Estimated by a model fitted to DFT

With ML-predicted DFT-HSE06, we obtain for a potassium interstitial next to a lithium interstitial in HfO2 in Pca2_1, no. 29 (remark: shallow levels aren't counted) a (-2/0) charge transition level above the VBM of 5.75 eV.
Calculations on germanium substituting for silicon next to interstitial silicon in 4H-SiC with surrogate DFT-HSE06 yield an association energy (positive if bound) for (Ge_{Si}–Si_{i})′′ formed from Ge_{Si}× + Si_{i}′′ of -0.16 eV.